Every entry in this file is a machine-learned estimate of what the listed functional would return, not a calculated or measured result. Some random noise has been added.

Turning to Mn on Ge's site next to Sc on Ge's site in zinc-blende SiGe (F-43m, an ordered alloy), the ML-predicted HSE06 complex binding energy for neutral pair from neutral constituents (> 0 is attractive) amounts to 0.92 eV.
Here the total cluster binding energy for a vacancy with three Mg and one In on neighbouring lattice sites in Si-I (remark: all defects neutral) is given by ML-predicted HSE06 as 6.36 eV.
We consider niobium(110) on YLF(101) with a sheet density of 3.3e14 H atoms per cm² where the two meet (remark: this method failed a lab check: a work of adhesion's change between two substrates), for which the ML-predicted r2SCAN+rVV10 work of separation (relaxed, with the impurity staying on whichever surface gives the lower energy) is 0.7 J/m².
The predicted binding energy (positive if they attract) (between neutral defects) for the Re(Zn)–Cd(Zn) center in ZnTe, using ML-predicted HSE06, is 0.7 eV.
Result for In replacing Zn adjacent to a S interstitial defect in wurtzite zinc(II) oxide (P6$_3$mc), ML-predicted HSE06 level, complex binding energy (neutral pair from neutral constituents, positive = bound): about 1.6 eV.
The table lists the ML-predicted HSE06 pairing energy (energy cost of separating the pair) for neutral pair from neutral constituents for a sodium interstitial complexed with nitrogen-site fluorine in alpha-gallium(III) nitride as about 1.8 eV.
